AgW3Se6 in P-31m, (2-1-11) facet
functional: ML-r2SCAN
E_surf: 0.53 J m⁻²

Zr3GeO8(101) (I-42m)/Cu3NbS4(110) (P-43m) interface
functional: ML-r2SCAN+rVV10 with HSE06 band edges
valence-band offset (Zr3GeO8 minus Cu3NbS4): -2.28 eV

YSi(001) (Cmcm) on a MoSe2(0001) (P63/mmc) substrate
functional: ML-r2SCAN+rVV10
remark: this method failed a lab check
ideal work of separation: 0.67 J m⁻²

LaSeI in Pbca, (010) facet
functional: ML-r2SCAN
ionization energy: 6.27 eV

ThMo2Ge2C in P4/mmm, (001) facet
functional: ML-r2SCAN+rVV10
work function: 3.06 eV

amorphous W66Ni24Pt10
functional: ML-r2SCAN
remark: a learned potential made the glass
ρ: 16.65 g/cm³

1L-SnO contacted by Cr(110)
functional: ML-r2SCAN+rVV10 with HSE06 band edges
remark: this method failed a lab check
n-type SBH: 1.68 eV

amorphous In0.19Ge0.55Si0.26
functional: ML-r2SCAN with HSE06's shift
remark: a learned potential made the glass; this method failed a lab check
predicted Tauc-plot optical bandgap: 0.57 eV